Q: What does ML-r2SCAN give for a (201)-oriented Ba<sub>3</sub>N<sub>3</sub>OP surface (space group P2<sub>1</sub>3, No. 198) (from the bulk band edges)?
A: The ionization energy is 2.28 eV.

Q: What does ML-HSE06 give for the (110) surface of ScBO2Se (space group Cmc21) (from the bulk band edges)?
A: The ionization energy is 6.08 eV.